HfNb2V in F-43m, #216 | ML-r2SCAN | density of states at the Fermi level 1.0 per eV per atom
Sc8PtAl2 in Cm, #8 | ML-r2SCAN | density of states at the Fermi level 0.7 per eV per atom
Sc6Co2Au in Immm | ML-r2SCAN | density of states at the Fermi level 0.9 per eV per atom
Mg5ZnCo11W6 in P-1 | ML-r2SCAN | density of states at the Fermi level 0.43 per eV per atom
RbTl in P1, #1 | ML-r2SCAN | density of states at the Fermi level 0.28 per eV per atom
Ba3LaCu4 in P3m1, #156 | ML-r²SCAN+rVV10 | density of states at the Fermi level 0.70 per eV per atom
Ba3V2Rh4 in Imma, #74 | ML-r2SCAN | density of states at the Fermi level 0.69 per eV per atom
Ta2Rh9Ag in P4/mmm, #123 | ML-r2SCAN | density of states at the Fermi level 0.8 per eV per atom